Output of a DFT surrogate for materials that may not exist (not simulated directly):

When the interface of Al₀.₀₆₂₅Ga₀.₉₃₇₅As₀.₈₁₂₅P₀.₁₈₇₅ with SiSn (Sn fraction 0.0625) grown on InP(001) is calculated with ML-HSE06 + spin-orbit coupling (remark: this method failed a lab check), the electron barrier from the first layer into the second is -0.43 eV.
When In0.5Al0.5As/In0.1875Ga0.8125Sb on GaAs(001) is calculated with ML-HSE06 + spin-orbit coupling (remark: this method failed a lab check), the electron barrier from the first layer into the second is -0.04 eV.
When the interface of InAlAs (In fraction 0.375) with InAlAs (In fraction 0.3125) grown on InP(110) is calculated with ML-HSE06 + spin-orbit coupling (remark: this method failed a lab check), the electron barrier from the first layer into the second is 0.07 eV.
We ran ML-HSE06 + spin-orbit coupling on the interface of InGaAs (In fraction 0.25) with In₀.₈₇₅Ga₀.₁₂₅As₀.₉₃₇₅P₀.₀₆₂₅ grown on InP(001) (remark: this method failed a lab check) and found that its electron barrier from the first layer into the second is -0.18 eV.
When the interface of SiGe (Ge fraction 0.5625) with SiGe (Ge fraction 0.59375) grown on Si(001) is calculated with ML-HSE06 + spin-orbit coupling (remark: this method failed a lab check), the electron barrier from the first layer into the second is 0.02 eV.
We ran ML-HSE06 + spin-orbit coupling on the interface of GaAsSb (Sb fraction 0.75) with Al₀.₈₇₅Ga₀.₁₂₅As₀.₄₃₇₅Sb₀.₅₆₂₅ grown on In₀.₁₂₅Ga₀.₈₇₅As(001) (remark: this method failed a lab check) and found that its electron barrier from the first layer into the second is -0.10 eV.
We ran ML-HSE06 + spin-orbit coupling on GaAs/In0.1875Al0.5625Ga0.25As on GaAs(001) (remark: this method failed a lab check) and found that its electron barrier from the first layer into the second is 0.28 eV.
We ran ML-HSE06 + spin-orbit coupling on the interface of ZnSTe (Te fraction 0.3125) with GaAs₀.₅₆₂₅P₀.₃₁₂₅Sb₀.₁₂₅ grown on InP(001) (remark: this method failed a lab check) and found that its electron barrier from the first layer into the second is -0.27 eV.
We ran ML-HSE06 + spin-orbit coupling on the interface of AlAsP (P fraction 0.6875) with AlAsSb (Sb fraction 0.125) grown on MgS₀.₉₃₇₅Te₀.₀₆₂₅(001) (remark: this method failed a lab check) and found that its electron barrier from the first layer into the second is 0.30 eV.
We ran ML-HSE06 + spin-orbit coupling on the interface of SiGe (Ge fraction 0.125) with ZnCdS (Zn fraction 0.6875) grown on GaAs(001) (remark: this method failed a lab check) and found that its electron barrier from the first layer into the second is 0.29 eV.
When In0.875Al0.125As0.4375Sb0.5625/In0.9375Al0.0625As0.4375P0.5625 on GaAs0.5P0.5(110) is calculated with ML-HSE06 + spin-orbit coupling (remark: this method failed a lab check), the electron barrier from the first layer into the second is 0.27 eV.
We ran ML-HSE06 + spin-orbit coupling on ZnSe/ZnS0.1875Se0.8125 on Ge(001) (remark: this method failed a lab check) and found that its electron barrier from the first layer into the second is 0.02 eV.
We ran ML-HSE06 + spin-orbit coupling on the interface of GaAsSb (Sb fraction 0.9375) with Cd₀.₃₇₅Mg₀.₆₂₅S₀.₃₇₅Te₀.₆₂₅ grown on GaAs(001) (remark: this method failed a lab check) and found that its electron barrier from the first layer into the second is -0.15 eV.
We ran ML-HSE06 + spin-orbit coupling on In0.625Ga0.375As0.75Sb0.25/AlAs0.1875Sb0.8125 on InAs(001) (remark: this method failed a lab check) and found that its electron barrier from the first layer into the second is 1.15 eV.
When the interface of ZnCdSe (Zn fraction 0.6875) with CdS₀.₀₆₂₅Se₀.₄₃₇₅Te₀.₅ grown on MgS₀.₄₃₇₅Se₀.₅₆₂₅(001) is calculated with ML-HSE06 + spin-orbit coupling (remark: this method failed a lab check), the electron barrier from the first layer into the second is -0.15 eV.
When the interface of SiGe (Ge fraction 0.75) with Si₀.₆₈₇₅Ge₀.₁₈₇₅Sn₀.₁₂₅ grown on Si(001) is calculated with ML-HSE06 + spin-orbit coupling (remark: this method failed a lab check), the electron barrier from the first layer into the second is -0.24 eV.